Estimates for ideal, clean interfaces

BaHBr(001) covered by Mg2Si(111) was studied in ML-r2SCAN+rVV10, where its work of separation W_sep equals 0.2 J m-2. F-43m AlP(111)B on F-43m GaAs(111)A was studied in ML-r2SCAN+rVV10, where its work of separation W_sep equals 2.7 J m-2. Within ML-r2SCAN+rVV10, Fm-3m Fe3Al(111) on P63/mmc Lu(0001) is found to have a work of separation W_sep of 3.5 J m-2. Pt3Ge2(100) covered by NiSi2(111) was studied in ML-r2SCAN+rVV10, where its work of separation W_sep equals 3.2 J m-2. P6/mmm TiB2(10-11) on R-3m RbTbS2(10-14) was studied in ML-r2SCAN+rVV10 (remark: this method failed a lab check: work of separation), where its work of separation W_sep equals 1.1 J m-2. Within ML-r2SCAN+rVV10, C2/m TaSb2(10-1) on Cmcm VB(010) is found to have a work of separation W_sep of 2.6 J m-2. SrMg2Sb2(10-11) covered by PdGe(011) was studied in ML-r2SCAN+rVV10 (remark: this method failed a lab check: work of separation), where its work of separation W_sep equals 1 J m-2. Within ML-r2SCAN+rVV10, Pm-3m Cu3Au(111) on Fm-3m YH2(111) is found to have a work of separation W_sep of 2 J m-2. Within ML-r2SCAN+rVV10, InSe(0001) (P-6m2) covered by AgCuS(100) is found to have a work of separation W_sep of 0.2 J m-2. HfH2(101) covered by Ni3C(01-12) was studied in ML-r2SCAN+rVV10, where its work of separation W_sep equals 3.3 J m-2. InF3(0001) covered by Ga(100) was studied in ML-r2SCAN+rVV10 (remark: this method failed a lab check: work of separation), where its work of separation W_sep equals 0.6 J m-2. Within ML-r2SCAN+rVV10, RbSmO2(0001) covered by ZrS(001) (remark: this method failed a lab check: work of separation) is found to have a work of separation W_sep of 0.2 J m-2. RbGeI3(100) covered by Zr3Te(110) was studied in ML-r2SCAN+rVV10 (remark: this method failed a lab check: work of separation), where its work of separation W_sep equals 1.8 J m-2. Within ML-r2SCAN+rVV10, Au(111) covered by BaMoO3(100) is found to have a work of separation W_sep of 1.5 J m-2. MoSe2(0001) covered by FeRh(110) was studied in ML-r2SCAN+rVV10 (remark: this method failed a lab check: work of separation), where its work of separation W_sep equals 1 J m-2. Within ML-r2SCAN+rVV10, P63/mmc Zr(0001) on Fd-3m NdPt2(100) is found to have a work of separation W_sep of 3.9 J m-2.